## RbTa<sub>2</sub>Nb<sub>5</sub>P<sub>4</sub>O<sub>28</sub> in Pna2<sub>1</sub>, #33
ML-DFT (r2SCAN) results
hole effective mass m<sub>p</sub>*: 12.5 m_e

## K<sub>4</sub>OsO<sub>4</sub> in I4/m, #87
ML-r2SCAN+rVV10 results
hole effective mass m<sub>p</sub>*: 30.9 m_e

## Zr<sub>2</sub>Ta<sub>6</sub>O<sub>19</sub> in P6<sub>3</sub>/mcm, #193
ML-r2SCAN+rVV10 results
hole effective mass m<sub>p</sub>*: 3.7 m_e

## BaAl<sub>4</sub>CSe<sub>4</sub>O<sub>13</sub> in P2/m, #10
ML-DFT (r2SCAN) results
hole effective mass m<sub>p</sub>*: 6.8 m_e

## Dy<sub>3</sub>S<sub>2</sub>Cl<sub>5</sub> in Pnma, #62
ML-DFT (r2SCAN) results
hole effective mass m<sub>p</sub>*: 1.76 m_e

## BaMn2Ge2O7 in C2/c
ML-r2SCAN+U results
hole effective mass m<sub>p</sub>*: 12.4 m_e

## TlSbSe2 in P21/m
ML-r2SCAN+rVV10 results
hole effective mass m<sub>p</sub>*: 0.36 m_e

## In<sub>2</sub>GaP<sub>3</sub> in I-4m2, #119
ML-r2SCAN+rVV10 results
hole effective mass m<sub>p</sub>*: 0.47 m_e

## Cs<sub>9</sub>Y<sub>2</sub>Ga<sub>2</sub>Br<sub>2</sub>Cl<sub>15</sub> in P2<sub>1</sub>, #4
ML-r2SCAN+rVV10 results
hole effective mass m<sub>p</sub>*: 7.5 m_e

## Rb<sub>2</sub>TlScI<sub>6</sub> in C2, #5
ML-r2SCAN+rVV10 results
hole effective mass m<sub>p</sub>*: 1.45 m_e

## RbSr<sub>2</sub>BiO<sub>5</sub> in P4/m, #83
ML-r2SCAN+rVV10 results
hole effective mass m<sub>p</sub>*: 4.1 m_e

## Mg<sub>6</sub>MnGe<sub>6</sub>Te<sub>4</sub>Se<sub>15</sub> in I-42m, #121
ML-r2SCAN+rVV10 results
hole effective mass m<sub>p</sub>*: 3.18 m_e

## Cu<sub>2</sub>GaCl<sub>6</sub> in P-1, #2
ML-r2SCAN+rVV10 results
hole effective mass m<sub>p</sub>*: 8.1 m_e

## AuGaZrS<sub>4</sub> in Imma, #74
ML-DFT (r2SCAN) results
hole effective mass m<sub>p</sub>*: 0.65 m_e

## Tl2Cr2O7 in P-1
ML-DFT (r2SCAN) results
hole effective mass m<sub>p</sub>*: 3.3 m_e

## Sr<sub>4</sub>Sb<sub>2</sub>Se in Fd-3m, #227
ML-r2SCAN+rVV10 results
hole effective mass m<sub>p</sub>*: 2.68 m_e